Estimated by a model fitted to DFT

Ta (110)/Hf<sub>2</sub>S (0001) | ML-predicted r2SCAN+rVV10 | work of separation (WoS): 4.17 J/m^2
I41md NbP(001) on P4/mbm KAlF4(001) | ML-predicted r2SCAN+rVV10 (remark: this method failed a lab check: work of separation) | work of separation (WoS): 0.19 J/m^2
TiSi<sub>2</sub> (001) (Fddd)/FeNi<sub>3</sub> (100) | ML-predicted r2SCAN+rVV10 | work of separation (WoS): 5.17 J/m^2
Mo<sub>5</sub>Si<sub>3</sub> (110)/Nb<sub>5</sub>Si<sub>3</sub> (110) | ML-predicted r2SCAN+rVV10 | work of separation (WoS): 5.64 J/m^2
WC (10-10)/PrOCl (001) | ML-predicted r2SCAN+rVV10 (remark: this method failed a lab check: work of separation) | work of separation (WoS): 0.42 J/m^2
KLaTe<sub>2</sub> (0001)/SnSe (100) (Pnma) | ML-predicted r2SCAN+rVV10 | work of separation (WoS): 0.27 J/m^2
WN (10-10)/NbAu<sub>2</sub> (10-10) | ML-predicted r2SCAN+rVV10 | work of separation (WoS): 3.63 J/m^2
YMg (100)/Pd<sub>2</sub>Ge (10-10) | ML-predicted r2SCAN+rVV10 | work of separation (WoS): 3.45 J/m^2